Approximate values from a learned model for known or invented materials (not calculations):

Crystal; Symmetry; Case; Functional; Remark; Result
La0.5Y0.5Al0.25In0.75O3/NaTaO3 heterojunction (substrate: SrTiO3(001)); -; -; an ML model of a dielectric-dependent hybrid with spin–orbit coupling; this method failed a lab check; electron barrier from the first layer into the second -1.41 eV
P; #194; isolated Sn solute atom; ML-r²SCAN+rVV10; -; heat of solution from its element 0.85 eV